Sr2N2Cl [C2/c]; ML-DFT-HSE06; estimated band gap with spin-orbit coupling: 0.89 eV
Y3WO7 [C222_1]; ML-DFT-r2SCAN; estimated band gap with spin-orbit coupling: 0.69 eV
LiSr2IrO6 [I4/m]; ML-DFT-r2SCAN; estimated band gap with spin-orbit coupling: 0.00 eV
IrBO3 [R-3c]; ML-DFT-HSE06; estimated band gap with spin-orbit coupling: 3.27 eV
LiNi4CoO6 [C2/m]; ML-DFT-HSE06; estimated band gap with spin-orbit coupling: 3.58 eV
Ti2RhGa3 [P6_3/mmc]; ML-DFT-r2SCAN; estimated band gap with spin-orbit coupling: 0.00 eV
CaAu3Si2 [C2/m]; ML-DFT-r2SCAN; estimated band gap with spin-orbit coupling: 0.00 eV
Nb2Co2Ir2BAl [P-4m2]; ML-DFT-r2SCAN; estimated band gap with spin-orbit coupling: 0.00 eV
MnSrTeO6 [P4/n]; ML-r2SCAN+U; estimated band gap with spin-orbit coupling: 2.51 eV
CsKNi(CN)4 [C2/c]; ML-DFT-HSE06; estimated band gap with spin-orbit coupling: 4.87 eV
LaSe3 [P2_1/m]; ML-DFT-HSE06; estimated band gap with spin-orbit coupling: 1.10 eV
Cs2Tl2UO6 [C2/m]; ML-DFT-HSE06; estimated band gap with spin-orbit coupling: 2.19 eV
Cs2NaAg2Br5 [P1]; ML-r2SCAN+rVV10; estimated band gap with spin-orbit coupling: 2.41 eV
Sr2ZnAs2 [Cmc2_1]; ML-r2SCAN+rVV10; estimated band gap with spin-orbit coupling: 0.82 eV
Sn2SeO [P3m1]; ML-DFT-HSE06; estimated band gap with spin-orbit coupling: 1.03 eV
LaSAt [Pmmn]; ML-DFT-HSE06; estimated band gap with spin-orbit coupling: 3.04 eV
Ag2RhF3 [C2/m]; ML-DFT-r2SCAN; estimated band gap with spin-orbit coupling: 0.05 eV
BaPd3Si5 [C2/m]; ML-DFT-HSE06; estimated band gap with spin-orbit coupling: 0.00 eV
Rb2LiLaF6 [I4/m]; ML-DFT-HSE06; estimated band gap with spin-orbit coupling: 8.91 eV
ScGa2Ag2Te2 [P3m1]; ML-DFT-HSE06; estimated band gap with spin-orbit coupling: 0.00 eV
Sr8N4SF2 [I4/mmm]; ML-DFT-HSE06; estimated band gap with spin-orbit coupling: 1.89 eV
Mn3Cr2S8 [P-3m1]; ML-r2SCAN+rVV10; estimated band gap with spin-orbit coupling: 0.00 eV
KGa(CN2)2 [I422]; ML-DFT-HSE06; estimated band gap with spin-orbit coupling: 4.87 eV
Ga2YGe [P4/mmm]; ML-DFT-r2SCAN; estimated band gap with spin-orbit coupling: 0.00 eV
MgSnSbP [I2_12_12_1]; ML-DFT-HSE06; estimated band gap with spin-orbit coupling: 1.09 eV
Ba2PtAgAs2 [P-6m2]; ML-r2SCAN+rVV10; estimated band gap with spin-orbit coupling: 0.00 eV
Ta14InMo [Cmmm]; ML-DFT-r2SCAN; estimated band gap with spin-orbit coupling: 0.00 eV
CaCrNiAs2 [P-3m1]; ML-DFT-r2SCAN; estimated band gap with spin-orbit coupling: 0.00 eV
CaMgAl2HgO6 [P1]; ML-DFT-HSE06; estimated band gap with spin-orbit coupling: 3.35 eV
CuEu2FeO6 [P2_1/c]; ML-DFT-r2SCAN; estimated band gap with spin-orbit coupling: 0.01 eV
YNiCuSn [F-43m]; ML-DFT-r2SCAN; estimated band gap with spin-orbit coupling: 0.00 eV
Ta2Ti2ZnAgRh2 [Cm]; ML-DFT-r2SCAN; estimated band gap with spin-orbit coupling: 0.00 eV